At the ML-r²SCAN level, Co2Si3Ag4S11 [P2_1/m] shows a ΔEf of -0.5 eV atom⁻¹.

At the ML-PBE0 level, CaDy2O4 [Pnma] shows an εs of 25.

At the ML-r2SCAN+rVV10 level, monolayer PdS2 on Mo(111) shows a Wad (unrelaxed) of 5.3 J/m^2.

According to ML-r²SCAN, the aluminum–gallium anti-site defect pair in ordered Ga0.25Al0.75N [Pm] (charge: 0) has a formation energy of a pair of neighbouring anti-site defects of -0.1 eV.

According to ML-r2SCAN and r2SCAN+rVV10, ZnBe3Se4 [P6_3mc] has an ε∞ of 5.8.

At the ML-r²SCAN level, Ga2HfTaN5 [Pc] shows a G of 94 GPa.

At the ML-r²SCAN level, a dilute Te solute in W [Im-3m] shows a solution energy relative to the elemental solute of 3.3 eV.

At the ML-r²SCAN level, amorphous HfO2 covered by crystalline Ru3Zr, with 4.5 O/nm² at the interface (remark: a learned potential made the glass) shows a W_sep (unrelaxed) of 3.6 J/m^2.

At the ML-r2SCAN+rVV10 level, Cs2Mg2SnTe4 [C2/m] shows a hole effective mass mh* of 1.0 m0.

According to ML-r2SCAN+rVV10, glassy Se0.46Sb0.22Te0.2Ga0.12 (remark: a learned potential made the glass) has a density of 5.2 g/cm³.

According to ML-r2SCAN+rVV10 on a learned potential's paths, Ag interstitial migration in Ag2ZnSnTe4 [Pmn2_1] (path: the easiest) has a migration energy ΔEm of 0.2 eV.

At the ML-r2SCAN+rVV10 level, the Hf(0001)–single-layer BiOCl interface shows a Wad (unrelaxed) of 3.9 J/m^2.

According to ML-r2SCAN+rVV10, glassy Si0.51Zn0.49O1.51 (remark: a learned potential made the glass) has a density of 3.5 g/cm³.

At the ML-r²SCAN level, the (231) surface of AgAu4 [I4/m] shows an electron work function of 4.9 eV.

According to ML-r2SCAN+rVV10, R-3m PdCoO2(0001) on Fm-3m GeTe(100) (remark: this method failed a lab check) has a work of separation per unit area of 3.3 J/m^2.

According to ML-HSE06 with spin–orbit coupling, an AlP0.75Sb0.25/GaAs0.75Sb0.25 heterostructure, pseudomorphic on Ge(110) (remark: this method failed a lab check) has a valence band offset Ev(AlP0.75Sb0.25) − Ev(GaAs0.75Sb0.25) of -0.8 eV.

At the ML-r2SCAN+rVV10 level, glassy In0.44Zn0.43Ge0.13O1.35 (remark: a learned potential made the glass) shows an E-modulus of 98 GPa.

According to ML-r2SCAN with HSE06 band edges, Al substituting for As (Al_{As}) in Sr3BiAs [Pmmn] (remark: further charges may be stable) has a (+/0) donor level above the valence band of 0.2 eV.

At the ML-r2SCAN with HSE06 band edges level, ScIr/H-terminated diamond(001) (remark: this method failed a lab check) shows an n-type SBH of 4.5 eV.

According to ML-HSE06 with spin–orbit coupling, a Si0.53125Ge0.46875/In0.375Ga0.625As heterostructure, pseudomorphic on Si0.25Ge0.75(001) (remark: this method failed a lab check) has a valence band offset Ev(Si0.53125Ge0.46875) − Ev(In0.375Ga0.625As) of 0.0 eV.

According to ML-r²SCAN, amorphous As60Al29Y11 oxide (remark: a learned potential made the glass) has an energy of formation (E_form) of -2.4 eV atom⁻¹.

At the ML-r2SCANh level, Ca3Hg3W2O12 [Amm2] (remark: without LO-TO splitting) shows a highest Γ-point phonon frequency of 875 1/cm.

According to ML-r2SCAN+rVV10 and PBEsol+U, NaGaTe2 [C2/c] has an εs of 13.

At the ML-r2SCAN+rVV10 level, monolayer HfS2 on RhTe2 shows a Wad (unrelaxed) of 0.3 J/m^2.